Estimated by a model fitted to DFT

Q: What does estimated HSE06 give for the Si-C pair (Si_{C}–C_{i}) in cubic diamond (C)?
A: The pair binding energy (> 0 is attractive) for (Si_{C}–C_{i})⁻ from Si_{C}⁰ + C_{i}⁻ is 2.11 eV.

Task: estimate the ML-predicted HSE06 result for the I-Ta pair (I_{O}–Ta_{Hf}) in monoclinic HfO2 [P2_1/c].
Answer: pair binding energy (> 0 is attractive) for (I_{O}–Ta_{Hf})⁺ from I_{O}⁺ + Ta_{Hf}⁰ 0.48 eV

Q: What does ML-estimated HSE06 give for the C-Cr pair (C_{Si}–Cr_{i}) in α-quartz SiO2?
A: The pair binding energy (> 0 is attractive) for (C_{Si}–Cr_{i})⁰ from C_{Si}⁰ + Cr_{i}⁰ is 1.5 eV.

Q: What does ML-predicted r2SCAN give for diffusion of the Hf_{Ta}-v_{Ta} complex in WC-type TaN?
A: The migration barrier is 4.09 eV.